Surrogate-model predictions

We ran ML-r²SCAN+rVV10 on the hexagonal SrIn2P2(0001)/trigonal CaZn2As2(0001) interface and found that its work of separation is 1.26 J/m².